Estimated by a model fitted to DFT

Cmcm Pd3S(001) grown on Im-3m Ta(110) was studied in ML-estimated r²SCAN+rVV10, where its work of separation (WoS) equals 4.3 J/m2.
Within ML-estimated r²SCAN+rVV10, P4/mbm YB4(001) grown on Fm-3m NdTe(100) is found to have a work of separation (WoS) of 2.1 J/m2.
Within ML-estimated r²SCAN+rVV10, Pm-3m TbZn(100) grown on Pm-3m TmAu(110) is found to have a work of separation (WoS) of 2.4 J/m2.
Pm-3m Pd3Sn(110) grown on P4_2/mnm GeO2(110) was studied in ML-estimated r²SCAN+rVV10 (remark: this method failed a lab check: work of separation), where its work of separation (WoS) equals 1.3 J/m2.
I4/mcm Pt3Ge(101) grown on Pm-3m NbRh3(111) was studied in ML-estimated r²SCAN+rVV10, where its work of separation (WoS) equals 4.5 J/m2.
Within ML-estimated r²SCAN+rVV10, P6_3/mmc MnSb(10-11) grown on I4/mmm WSi2(001) is found to have a work of separation (WoS) of 2.3 J/m2.
the CoSi2(110)–Sr(111) interface was studied in ML-estimated r²SCAN+rVV10 (remark: this method has passed no lab check, and failed one on pairs that react), where its interfacial cleavage energy equals 2.1 J/m2.
Within ML-estimated r²SCAN+rVV10, Co(0001) on LaAlO3(11−20) (rhombohedral perovskite structure) (remark: this method failed a lab check: a work of adhesion's change between two substrates) is found to have an interfacial cleavage energy of 1.4 J/m2.
P6/mmm NbB2(0001) grown on P-3m1 Co2AlSi2(01-11) was studied in ML-estimated r²SCAN+rVV10, where its work of separation (WoS) equals 4.6 J/m2.
Within ML-estimated r²SCAN+rVV10, P-6m2 WC(10-10) grown on Pm-3m MgPd(110) is found to have a work of separation (WoS) of 3 J/m2.
Cmc2_1 Ge2ON2(100) grown on P3_121 BaZnO2(0001) was studied in ML-estimated r²SCAN+rVV10, where its work of separation (WoS) equals 2.1 J/m2.
Pm-3m ScPt(110) on R-3c Ni3C(11-23) was studied in ML-estimated r²SCAN+rVV10, where its work of separation (WoS) equals 3.4 J/m2.